Machine-learning estimates for known or invented materials (not simulated directly)

In2O3 [Pnma], (100) surface by ML-r2SCAN → ionization potential 6.7 eV
monoclinic ScMn₂GaMg₂N₆(010) surface [Cm, no. 8] by ML-r2SCAN → ionization potential 4.0 eV
rhombohedral Na₄BaP₂(0001) surface [R3̄m, no. 166] by ML-r2SCAN+rVV10 → ionization potential 2.7 eV
monoclinic BiSbS₃(113̄) surface [P2/m, no. 10] by ML-r2SCAN+rVV10 → ionization potential 5.5 eV
monoclinic Al₂SiO₅(010) surface [P2/m, no. 10] by ML-r2SCAN → ionization potential 7.6 eV
orthorhombic osmium disulfide(100) surface [Pnnm, no. 58] by ML-r2SCAN → ionization potential 5.1 eV
tetragonal nickel orthotitanate(110) surface [P4₁22, no. 91] by ML-r2SCAN+rVV10 → ionization potential 5.3 eV
triclinic K₄BaW₃O₁₂(001) surface [P1̄, no. 2] by ML-r2SCAN → ionization potential 6.2 eV
YZrF7 [P21], (001) surface by ML-r2SCAN+rVV10 → ionization potential 10.3 eV
monoclinic HoHBr₂(010) surface [C2, no. 5] by ML-r2SCAN+rVV10 (remark: 4f levels left out) → ionization potential 7.1 eV
orthorhombic CuZn₂InS₄(210) surface [P222₁, no. 17] by ML-r2SCAN → ionization potential 5.4 eV
hexagonal K₂VNbSe₄(112̄0) surface [P6̄m2, no. 187] by ML-r2SCAN+rVV10 → ionization potential 3.3 eV
hexagonal gallium(III) nitride(0001) surface [P6₃/mmc, no. 194] by ML-r2SCAN+D4 → ionization potential 5.8 eV
tetragonal SrZnAsBr(001) surface [P4/nmm, no. 129] by ML-r2SCAN → ionization potential 4.5 eV
orthorhombic MgAl₂Te₄(100) surface [Pnma, no. 62] by ML-r2SCAN+rVV10 → ionization potential 5.7 eV
rhombohedral Sr₂Pr₂O₅(112̄3) surface [R3̄m, no. 166] by ML-r2SCAN (remark: 4f levels left out) → ionization potential 4.4 eV
cubic NaSr₃AsS₃(100) surface [I4̄3m, no. 217] by ML-r2SCAN → ionization potential 3.7 eV
orthorhombic Mo₅O₂S₈(041) surface [Cmcm, no. 63] by ML-r2SCAN+U+rVV10 → ionization potential 5.6 eV
orthorhombic BaScSe₃(120) surface [P2₁2₁2₁, no. 19] by ML-r2SCAN → ionization potential 4.8 eV
orthorhombic CsLaCdTe₃(010) surface [Cmcm, no. 63] by ML-r2SCAN+rVV10 → ionization potential 3.4 eV
cubic Bi₃YO₆(111) surface [Ia3̄, no. 206] by ML-r2SCAN+rVV10 → ionization potential 5.0 eV
SnGe4PbCl12 [Cc], (010) surface by ML-r2SCAN → ionization potential 6.9 eV
orthorhombic Bi₂TeS₂(100) surface [Pnma, no. 62] by ML-r2SCAN+rVV10 → ionization potential 5.5 eV
triclinic Tl₂TiTa₂TeO₁₁(001) surface [P1̄, no. 2] by ML-r2SCAN → ionization potential 6.2 eV